Formula  Method  Remark  Result
amorphous GeO2–ZnO–SiO2–Ga2O3 (46.8 mol% GeO2, 31.9 mol% ZnO, 14.9 mol% SiO2, 6.4 mol% Ga2O3)  ML-DFT (r2SCAN)  a learned potential made the glass  static relative permittivity 8.7
amorphous Nb1O2.14N0.24 on 4H-SiC  ML-r²SCAN with hybrid band edges  a learned potential made the glass; this method failed a lab check  conduction band step from 4H-SiC to Nb1O2.14N0.24 -0.39 eV